Values estimated by a neural network for materials that may not exist (not simulated directly)

Calculations on TiAl₃Si₂ (C2/m, No. 12) with ML-r2SCAN meta-GGA yield an estimated E_gap of 0.0 eV.
With ML-r²SCAN+rVV10, we obtain for Be3InAg3F12 (P63) an estimated E_gap of 2.5 eV.
Calculations on Li₂Cu₃Ge (P4/nmm, No. 129) with ML-r2SCAN meta-GGA yield an estimated E_gap of 0.0 eV.
With ML-r2SCAN meta-GGA, we obtain for W2Cr3Si (R-3m) an estimated E_gap of 0.0 eV.
With ML-r2SCAN meta-GGA, we obtain for Ni₈PtGe₂ (Immm, No. 71) an estimated E_gap of 0.0 eV.
With ML-r2SCAN meta-GGA, we obtain for TiRh₅Ga₂ (I4/mmm, No. 139) an estimated E_gap of 0.0 eV.
Calculations on Sr₂GaSiN (P2₁/m, No. 11) with ML-r²SCAN+rVV10 yield an estimated E_gap of 0.1 eV.
Calculations on ZnSiO₂ (P6̄m2, No. 187) with ML-r2SCAN meta-GGA yield an estimated E_gap of 0.0 eV.
With ML-r2SCAN meta-GGA, we obtain for Ca₃La₄Mg₃Al₉Cd (I4̄m2, No. 119) an estimated E_gap of 0.0 eV.
Calculations on Y₃Al₂InSn₂ (Cmcm, No. 63) with ML-r2SCAN meta-GGA yield an estimated E_gap of 0.0 eV.
Calculations on LaIn₂Sn₆Pd₂₃ (I4mm, No. 107) with ML-r2SCAN meta-GGA yield an estimated E_gap of 0.0 eV.
Calculations on CdHf₃ (P6₃/mmc, No. 194) with ML-r²SCAN+rVV10 yield an estimated E_gap of 0.0 eV.
With ML-r2SCAN meta-GGA, we obtain for TiIn2Mn (I4/mmm) an estimated E_gap of 0.0 eV.
Calculations on Fr2Sr3Sc6 (C2/c) with ML-r2SCAN meta-GGA yield an estimated E_gap of 0.0 eV.
Calculations on C₆H₆N₄S₂ (P2₁/c, No. 14) with ML-r²SCAN+rVV10 yield an estimated E_gap of 2.9 eV.
With ML-r2SCAN meta-GGA, we obtain for Ca₅YGa₆Si₃Te₆ (P6/mmm, No. 191) an estimated E_gap of 0.0 eV.
With ML-r2SCAN meta-GGA, we obtain for Ti₃Pd₂₁C₂N₁₄ (P4mm, No. 99) an estimated E_gap of 0.0 eV.
Calculations on Mg₂Ag₆Al (P4₂/mnm, No. 136) with ML-r2SCAN meta-GGA yield an estimated E_gap of 0.0 eV.
With ML-r2SCAN meta-GGA, we obtain for In6MoO12 (R-3) an estimated E_gap of 2.6 eV.
With ML-r2SCAN meta-GGA, we obtain for Ta₂Fe₂CoNi₂Rh (Cm, No. 8) an estimated E_gap of 0.0 eV.
With ML-r2SCAN meta-GGA, we obtain for La₂PtAu₃Ga₄ (P4̄m2, No. 115) an estimated E_gap of 0.0 eV.
With ML-r2SCAN meta-GGA, we obtain for La₃BiO₃ (P4₂/mnm, No. 136) an estimated E_gap of 0.7 eV.
With ML-r²SCAN+rVV10, we obtain for K₂(NO₃)(N₃) (Pmc2₁, No. 26) an estimated E_gap of 2.4 eV.
With ML-optB86b-vdW, we obtain for Cl₃Sn (Pm3̄n, No. 223) an estimated E_gap of 0.0 eV.